KU₃PaSn₃Te₈ (R3̄m) / ML-r2SCAN+rVV10 / K0: 36 GPa